Rough figures, taken from calculations and perturbed at random.

For the H interstitial at the interface between Si0.75Ge0.25 and the Si(110) substrate (1.19×10¹⁴/cm²) (remark: the alloy is an ordered stand-in), we find the approximate HSE06 energy relative to the main interface site (as an interstitial, in the interface) to be about 0.02 eV.
The approximate r²SCAN functional places the energy relative to the main interface site (in place of Ga, in the interior of GaAs) for Sn replacing Al or Ga at the interface of Al0.5Ga0.5As grown on GaAs(001) (1.56×10¹⁴/cm²) at 0.1 eV.
Evaluating the energy relative to the main interface site (in place of As, in the interior of In0.5Al0.5As) for N replacing As or P at the interface of In0.5Al0.5As grown on InP(001) (1.43×10¹⁴/cm²) with approximate HSE06 gives about -0.3 eV.
For the hydrogen interstitial at the interface between AlN and the GaN(0001) substrate (2.85×10¹⁴/cm²), approximate r²SCAN gives the energy relative to the main interface site (as an interstitial, in the interior of GaN) as about 0.08 eV.
Within approximate r²SCAN, the energy relative to the main interface site (in place of Ge, in the sixth atomic layer of Ge) for the Si0.5Ge0.5/Ge(001) heterojunction with an interfacial Ge or Si atom replaced by Se (1.55×10¹⁴/cm²) (remark: the alloy is an ordered stand-in) comes to 0.21 eV.
Note on arsenic occupying the nitrogen site at the boundary between the AlN layer and the underlying GaN(0001) (2.85×10¹⁴/cm²): energy relative to the main interface site (in place of N, in the fourth atomic layer of GaN) with approximate r²SCAN is about 0.03 eV.
The approximate r²SCAN data give the energy relative to the main interface site (in place of Si, in the first atomic layer of Si) for Sn substituting for Ge or Si at the Ge/Si(111) heterointerface (1.95×10¹⁴/cm²) as about 0.01 eV.
This section concerns Mn in place of Ga or In at the interface of In0.25Ga0.75As on GaAs(001) (1.56×10¹⁴ per cm²), whose energy relative to the main interface site (in place of Ga, in the seventh atomic layer of GaAs) in approximate r²SCAN is about 0.21 eV.
Evaluating the energy relative to the main interface site (in place of Ga, in the third atomic layer of GaAs) for Mn replacing Al or Ga at the interface of Al0.25Ga0.75As grown on GaAs(001) (1.56×10¹⁴/cm²) with approximate r²SCAN gives 0.01 eV.
Within approximate HSE06, the energy relative to the main interface site (in place of Si, in the interior of Si0.75Ge0.25) for Sn in place of Ge or Si at the interface of Si on Si0.75Ge0.25(001) (1.66×10¹⁴ per cm²) (remark: the alloy is an ordered stand-in) comes to 0.1 eV.
Applied to C in place of Ge or Si at the interface of Ge on Si0.25Ge0.75(001) (1.59×10¹⁴ per cm²) (remark: the alloy is an ordered stand-in), approximate r²SCAN gives the energy relative to the main interface site (in place of Ge, in the interior of Si0.25Ge0.75) as about 0.0 eV.
Within approximate r²SCAN, the energy relative to the main interface site (in place of Si, in the third atomic layer of Si) for N replacing Ge or Si at the interface between Si0.5Ge0.5 and the Si(111) substrate (1.95×10¹⁴/cm²) (remark: another sort of site lies lower; the alloy is an ordered stand-in) comes to 0.1 eV.
Approximate r²SCAN energy relative to the main interface site (in place of As, in the third atomic layer of GaAs) for Te replacing As or P at the interface of In0.5Ga0.5P grown on GaAs(001) (1.56×10¹⁴/cm²): about 0.0 eV.
The approximate HSE06 number for the energy relative to the main interface site (in place of Ge, in the second atomic layer of Ge) of the Si0.5Ge0.5/Ge(001) heterojunction with an interfacial Ge or Si atom replaced by Tl (1.55×10¹⁴/cm²) (remark: the alloy is an ordered stand-in) is about 0.00 eV.
With exchange and correlation described by approximate r²SCAN, the energy relative to the main interface site (in place of Si, in the interior of Si0.75Ge0.25) for Pb replacing Ge or Si at the interface between Si0.75Ge0.25 and the Si(110) substrate (1.19×10¹⁴/cm²) (remark: the alloy is an ordered stand-in) is about 0.0 eV.
Density functional theory with approximate r²SCAN puts the energy relative to the main interface site (in place of Si, in the sixth atomic layer of Si0.75Ge0.25) for In in place of Ge or Si at the interface of Si on Si0.75Ge0.25(001) (1.66×10¹⁴ per cm²) (remark: the alloy is an ordered stand-in) at about 0.02 eV.
For the energy relative to the main interface site (in place of Ga, in the first atomic layer of GaN) of Zn replacing Al or Ga at the interface of AlN grown on GaN(0001) (2.85×10¹⁴/cm²), approximate r²SCAN yields about 0.0 eV.
The predicted energy relative to the main interface site (in place of Si, in the first atomic layer of Si) for Pb in place of Si at the interface of GaP on Si(001) (1.69×10¹⁴ per cm²), using approximate r²SCAN, is about 0.05 eV.
